Estimated by a model fitted to DFT

With estimated HSE06, we obtain for the nearest-neighbour configuration of Ta occupying one Hf site and Sb at a site normally held by Si in HfSiO4 (I41/amd) a binding energy (positive if they attract) (between neutral defects) of 1.79 eV.
Calculations on interstitial N in the first coordination shell of the P-on-C substitution in C (Fd-3m) with ML-estimated HSE06 yield a binding energy for E_F pinned at mid-gap of 1.16 eV.
With ML-HSE06, we obtain for Cd replacing a Si atom paired with a K interstitial in alpha-quartz SiO2 (P3221) a binding energy in the neutral charge state of 7.45 eV.
With estimated HSE06, we obtain for Nb on the Zr sublattice with the Ba-on-Zr substitution as its nearest neighbour in monoclinic ZrO2 a Fermi-level-dependent binding energy at the conduction band's bottom of -0.23 eV.
With ML-predicted HSE06, we obtain for Ge on the Al sublattice next to Cl on the O sublattice in alpha-Al2O3 (R-3c) a complex binding energy for total charge 0 of 1.02 eV.
With surrogate HSE06, we obtain for a complex of a C_B substitution and P on the B site in cubic BN a binding energy (positive if they attract) (Fermi level at the valence band's top) of -1.61 eV.
With ML-HSE06, we obtain for a nearest-neighbor pair of a scandium atom occupying a silicon site and a Cu_C substitution in 4H-SiC (P63mc) an energy gain upon Cu_C(+2) + Sc_Si(0) → Cu_C–Sc_Si(+2) of 1.61 eV.
Calculations on an extra, interstitial carbon atom next to a C_i interstitial in beta-Ga2O3 (C2/m) with surrogate HSE06 yield a binding energy (positive if they attract) (C_i(+1) + C_i(+1) → C_i–C_i(+2)) of 0.94 eV.
Calculations on S occupying one O site adjacent to a single Zr atom replacing In in bixbyite In2O3 with ML-predicted HSE06 yield a fixed-charge binding energy (q = +1) of -0.25 eV.
With ML-HSE06, we obtain for a complex of K substituting for La and Sr on the Al site in rhombohedral LaAlO3 a binding energy for E_F pinned at the conduction band's bottom of -0.19 eV.
Calculations on the nearest-neighbour pair of an extra F atom between lattice sites and the Be_Ga substitutional defect in InGaZnO4 (P2/m) (an ordered alloy) with ML-predicted HSE06 yield a pair binding energy at total charge 0 of 1.14 eV.
Calculations on C substituting for As as a nearest neighbour of In substituting for Ga in zinc-blende GaAs (F-43m) with ML-HSE06 yield a binding energy (positive if they attract) (C_As(-1) + In_Ga(0) → C_As–In_Ga(-1)) of 0.07 eV.
With surrogate HSE06, we obtain for the Cr interstitial next to a single Lu atom replacing Hf in polar orthorhombic HfO2 a binding energy for E_F pinned at the host's own trapped hole's level of 0.56 eV.
With surrogate HSE06, we obtain for the Te_O-Te_O pair in cuprite Cu2O an association energy for Te_O(0) + Te_O(+1) → Te_O–Te_O(+1) of 0.46 eV.
With ML-estimated HSE06, we obtain for a complex of Be at a Ga site and Ti substituting for Ga in zinc-blende GaP a Fermi-level-dependent binding energy at the conduction band's bottom of -0.28 eV.
Calculations on a complex of phosphorus replacing a nitrogen atom and tellurium on the nitrogen site in wurtzite GaN (P63mc) with ML-predicted HSE06 yield a binding energy for E_F pinned at the valence band's top of 0.67 eV.
Calculations on substitutional silicon on the zinc sublattice beside chlorine in place of one oxygen atom in wurtzite ZnO with ML-estimated HSE06 yield a binding energy at E_F = the conduction band's bottom of -1.72 eV.
With ML-predicted HSE06, we obtain for a Mn atom at an interstitial site next to a Mn_i interstitial in silicon a pair binding energy for a Fermi level at the valence band's top of -0.04 eV.
With estimated HSE06, we obtain for Ti on Hf's site next to interstitial Be in Hf0.5Zr0.5O2 in hafnia's polar orthorhombic form, with Hf and Zr in alternate (001) planes a fixed-charge binding energy for Ti_Hf(0) + Be_i(+2) → Ti_Hf–Be_i(+2) of 0.48 eV.
Calculations on a nearest-neighbor pair of a Mg atom occupying a La site and Cd substituting for La in A-type La2O3 with estimated HSE06 yield a pair binding energy at total charge -2 of 0.11 eV.
With ML-HSE06, we obtain for Be on Si's site next to Hf on Si's site in β-Si3N4 a binding energy (positive if they attract) (Be_Si(-2) + Hf_Si(0) → Be_Si–Hf_Si(-2)) of 0.36 eV.